# Values estimated by a neural network

| Crystal | Symmetry | Case | Method | Remark | Result |
|---|---|---|---|---|---|
| monoclinic Sr6Se5S | C2/m | (10-1) face, from the bulk band edges | ML-hybrid DFT (HSE06) | - | E_vac − E_VBM 5.10 eV |
| In0.5Ga0.5As0.0625Sb0.9375/In0.4375Al0.5625As0.6875Sb0.3125 heterojunction on a (110) AlSb substrate | - | - | ML-HSE06 with spin–orbit coupling | this method failed a lab check | ΔEv (In0.5Ga0.5As0.0625Sb0.9375 relative to In0.4375Al0.5625As0.6875Sb0.3125) 0.60 eV |
| Ca3Zr3GaAu3SeS12 | Cc | S vacancy | ML-r2SCAN with HSE06 band edges | further charges may be stable | (+/0) thermodynamic transition level above the valence band edge 0.92 eV |
| tetragonal ordered Sr0.5Ca0.5F2 | I41/a | (101) face, from the bulk band edges | ML-hybrid DFT (HSE06) | - | E_vac − E_VBM 8.93 eV |
| trigonal Th2Ta2WSe4S4 | P3m1 | - | ML-r2SCAN+rVV10 | - | estimated band gap 0.13 eV |
| amorphous Zr70Hf30 oxynitride with 44% N | - | - | ML-DFT (r2SCAN) | a learned potential made the glass | DC dielectric constant 28.0 |
| monoclinic SrLaMnSbO6 | P21 | - | ML-HSE06, on the structure from r2SCAN+U | - | high-frequency dielectric constant 4.01 |
| trigonal La2O2Se (lanthanum oxyselenide) | P-3m1 | substitutional N on the Se site (N_Se) | ML-r2SCAN with HSE06 band edges | further charges may be stable | (0/−) thermodynamic transition level above the valence band edge 1.15 eV |
| tetragonal Rb3Zn2Cl7 | I4/mmm | - | ML-r2SCAN+rVV10 | - | effective mass of a hole (m*h) 2.03 m₀ |
| orthorhombic LaAu3Si2 | Cmcm | - | ML-DFT (r2SCAN) | - | bare plasma frequency ωpl 3.53 eV |
| trigonal Tl3Sb2I6Cl3 | P-3m1 | - | ML-r2SCAN+rVV10 | - | effective mass of a hole (m*h) 0.81 m₀ |
| amorphous Si78Nb18B4 oxynitride with 51% N | - | - | ML-r2SCAN+rVV10 | a learned potential made the glass | mass density 3.24 g/cm^3 |